Estimated by a model fitted to DFT

At the ML-estimated r2SCAN+rVV10 level, the tetragonal TiAl(101)/α-AlAsO4(10-12) interface (remark: this method failed a lab check: work of separation) shows a work of separation of 2.9 J/m².
At the ML-estimated r2SCAN+rVV10 level, the orthorhombic Zr3AlN(001)/orthorhombic TiSi(001) interface shows a work of separation of 2.9 J/m².
At the ML-estimated r2SCAN+rVV10 level, the 1T-PdTe2(0001)/zinc-blende BeTe(111)A interface (remark: this method failed a lab check: work of separation) shows a work of separation of 0.6 J/m².
According to ML-estimated r2SCAN+rVV10, Imm2 Cu2GeTe3(101) on Pm-3n Mo3Ge(111) has a work of separation of 3.3 J/m².
At the ML-estimated r2SCAN+rVV10 level, the L12 NbIr3(100)/hexagonal TlInS2(10-10) interface (remark: this method failed a lab check: work of separation) shows a work of separation of 2.3 J/m².
At the ML-estimated r2SCAN+rVV10 level, the perovskite Ti3AlC(100)/tetragonal AgLaOS(001) interface (remark: this method failed a lab check: work of separation) shows a work of separation of 2.6 J/m².
According to ML-estimated r2SCAN+rVV10, the monoclinic Sr2Ru3O10(100)/L12 HfIr3(100) interface has a work of separation of 2.9 J/m².
According to ML-estimated r2SCAN+rVV10, the tetragonal TiSb2(101)/orthorhombic SrZnO2(101) interface (remark: this method failed a lab check: work of separation) has a work of separation of 1.1 J/m².
At the ML-estimated r2SCAN+rVV10 level, TiN(001) in contact with orthorhombic perovskite-type CaSnO3(001) (remark: this method failed a lab check: a work of adhesion's change between two substrates) shows a work of separation of 2 J/m².
At the ML-estimated r2SCAN+rVV10 level, Fm-3m Ac(110) on F-43m BP(110) (remark: this method failed a lab check: work of separation) shows a work of separation of 1.8 J/m².
At the ML-estimated r2SCAN+rVV10 level, Rh(111) in contact with rock salt-type NbC(001) (remark: this method has passed no lab check, and failed one on pairs that react) shows a work of separation of 3.6 J/m².
According to ML-estimated r2SCAN+rVV10, the cubic Ir(111)/cubic YB12(111) interface has a work of separation of 5.8 J/m².
According to ML-estimated r2SCAN+rVV10, the α-Pt2Si(112)/hexagonal PtSn(10-10) interface has a work of separation of 2.4 J/m².
According to ML-estimated r2SCAN+rVV10, the tetragonal TiAl3(001)/A15 Cr3Si(110) interface has a work of separation of 4.4 J/m².
According to ML-estimated r2SCAN+rVV10, Im-3m Ta(110) on Im-3m Fe(100) has a work of separation of 5.1 J/m².
According to ML-estimated r2SCAN+rVV10, the cubic DyH2(111)/tetragonal TiSb2(112) interface has a work of separation of 1.7 J/m².
At the ML-estimated r2SCAN+rVV10 level, P4/mbm Nb3Si2(100) on Cmc21 WP2(021) shows a work of separation of 3.5 J/m².
At the ML-estimated r2SCAN+rVV10 level, the orthorhombic NbB(010)/delafossite PtCoO2(11-20) interface shows a work of separation of 4.1 J/m².
At the ML-estimated r2SCAN+rVV10 level, P63/mmc Sm(0001) on P4/mbm Mo3B2(110) shows a work of separation of 4 J/m².
According to ML-estimated r2SCAN+rVV10, the hexagonal Ni3N(11-21)/rhombohedral RbDyS2(0001) interface (remark: this method failed a lab check: work of separation) has a work of separation of 0.5 J/m².
According to ML-estimated r2SCAN+rVV10, the L12 Ni3Si(110)/hexagonal BaAg5(11-21) interface has a work of separation of 2.5 J/m².
At the ML-estimated r2SCAN+rVV10 level, the SnSe(100) [Pnma]/cubic PbS(110) interface shows a work of separation of 0.5 J/m².
According to ML-estimated r2SCAN+rVV10, the antifluorite Rh2P(110)/fcc Ag(110) interface has a work of separation of 2.1 J/m².
According to ML-estimated r2SCAN+rVV10, the cubic CoAl(111)/tetragonal Th2N2Te(101) interface (remark: this method failed a lab check: work of separation) has a work of separation of 2.1 J/m².